# Values estimated by a neural network (not simulated directly)

## Ca$_7$Ag$_{16}$HgTe$_{16}$ (P2/m, no. 10)
ML-HSEsol results
predicted band gap: 0.9 eV

## a-Al$_{0.6}$Si$_{0.4}$O$_{0.868}$N$_{0.555}$
ML-r2SCAN results
remark: a learned potential made the glass
predicted gap with tail states: 3.3 eV

## orthorhombic Eu$_2$SiO$_4$(110) slab, from the bulk band edges
ML-HSE06 results
ionization energy: 3.5 eV

## a-Si$_{59}$Ga$_4$Se$_{20}$Te$_{17}$
ML-r2SCAN+rVV10 results
remark: a learned potential made the glass
density: 3.6 g/cm³